# Surrogate-model predictions for known or invented materials (not calculations)

Calculations on CdZn$_{4}$Se$_{4}$O [R3m, #160] with ML-r2SCAN+rVV10 yield a G of 25.7 GPa.
With ML-r2SCAN+rVV10, we obtain for amorphous Al40Si38W22 oxide (remark: a learned potential made the glass) a formation energy per atom of -2.79 eV/atom.
With ML-r2SCAN, we obtain for SrLaIn$_{2}$Ge$_{3}$Ir$_{4}$(001) [P4/mmm, #123] a WF of 2.18 eV.
Calculations on Cs$_{2}$LiScCl$_{6}$ [Fm$\bar{3}$m, #225] (at 300 K) with ML-r2SCAN+rVV10 yield a lattice thermal conductivity without isotope scattering of 1.05 W/m·K.